Neural-network predictions for real and hypothetical materials

| Compound | Space group | Case | Theory | Result |
|---|---|---|---|---|
| La2AlFe4AgH2Se10 | P-1 | at T = 300 K | ML-r²SCAN | phonon thermal conductivity of the isotopically pure crystal 0.68 W/mK |
| AgMgPS4 | I-4 | - | ML-r²SCAN+rVV10 | average lattice thermal conductivity κL at room temperature without isotope scattering (Boltzmann transport equation, r2SCAN) 1.28 W/mK |
| Ba2Zn2As2O | C2/m | at T = 300 K | ML-r²SCAN | phonon thermal conductivity of the isotopically pure crystal 2.37 W/mK |
| Ag2Cd3P10 | R3m | - | ML-r²SCAN+rVV10 | average lattice thermal conductivity κL at room temperature without isotope scattering (Boltzmann transport equation, r2SCAN) 1.22 W/mK |
| FeV4O12 | P1 | at T = 300 K | ML-r²SCAN+U | phonon thermal conductivity of the isotopically pure crystal 2.06 W/mK |
| Mg3MoN4 | P4_2/mnm | temperature: 300 | ML-r²SCAN | average lattice thermal conductivity κL at room temperature without isotope scattering (Boltzmann transport equation, r2SCAN) 33 W/mK |
| CsRbSrF4 | I4mm | temperature: 300 | ML-r²SCAN | average lattice thermal conductivity κL at room temperature without isotope scattering (Boltzmann transport equation, r2SCAN) 1.04 W/mK |
| TlCaO2Cl | P2_1/m | - | ML-r²SCAN | average lattice thermal conductivity κL at room temperature without isotope scattering (Boltzmann transport equation, r2SCAN) 2.79 W/mK |
| Rb3AuP4 | Pmmn | at 300 K | ML-r²SCAN | phonon thermal conductivity of the isotopically pure crystal 0.76 W/mK |
| potassium tetrafluorozincate | Cmme | at T = 300 K | ML-r²SCAN+U | phonon thermal conductivity of the isotopically pure crystal 1.60 W/mK |
| Zn5O4S | I-4 | temperature: 300 | ML-r²SCAN | average lattice thermal conductivity κL at room temperature without isotope scattering (Boltzmann transport equation, r2SCAN) 26.0 W/mK |
| Zn2Co2Te3Se | P2_1/c | - | ML-r²SCAN+rVV10 | average lattice thermal conductivity κL at room temperature without isotope scattering (Boltzmann transport equation, r2SCAN) 6.3 W/mK |
| GdHfZr4GeTaO16 | P1 | - | ML-r²SCAN | average lattice thermal conductivity κL at room temperature without isotope scattering (Boltzmann transport equation, r2SCAN) 2.66 W/mK |
| BSe | R3m | - | ML-r²SCAN+rVV10 | average lattice thermal conductivity κL at room temperature without isotope scattering (Boltzmann transport equation, r2SCAN) 129 W/mK |
| Ca6HfSe8 | Fm-3m | - | ML-r²SCAN | average lattice thermal conductivity κL at room temperature without isotope scattering (Boltzmann transport equation, r2SCAN) 4.3 W/mK |
| ZnGaAlF6 | C2/c | at 300 K | ML-r²SCAN | phonon thermal conductivity of the isotopically pure crystal 0.94 W/mK |
| aluminum niobate | P2/c | at T = 300 K | ML-r²SCAN | phonon thermal conductivity of the isotopically pure crystal 9.6 W/mK |
| SbO(PO4) | P4/n | - | ML-r²SCAN+rVV10 | average lattice thermal conductivity κL at room temperature without isotope scattering (Boltzmann transport equation, r2SCAN) 11.1 W/mK |
| CdZn2Se3 | Cc | - | ML-r²SCAN | average lattice thermal conductivity κL at room temperature without isotope scattering (Boltzmann transport equation, r2SCAN) 6.4 W/mK |
| BaAuScSe3 | P2_1/m | temperature: 300 | ML-r²SCAN | average lattice thermal conductivity κL at room temperature without isotope scattering (Boltzmann transport equation, r2SCAN) 1.25 W/mK |
| F7Sn2GeSiSb7 | P3m1 | temperature: 300 | ML-r²SCAN+rVV10 | average lattice thermal conductivity κL at room temperature without isotope scattering (Boltzmann transport equation, r2SCAN) 1.46 W/mK |
| ScRhTe | F-43m | - | ML-r²SCAN+rVV10 | average lattice thermal conductivity κL at room temperature without isotope scattering (Boltzmann transport equation, r2SCAN) 14.9 W/mK |
| ZnSi7P10 | P1 | at 300 K | ML-r²SCAN | phonon thermal conductivity of the isotopically pure crystal 25.6 W/mK |
| Bi2OSe2 | P4/nmm | - | ML-r²SCAN+rVV10 | average lattice thermal conductivity κL at room temperature without isotope scattering (Boltzmann transport equation, r2SCAN) 1.90 W/mK |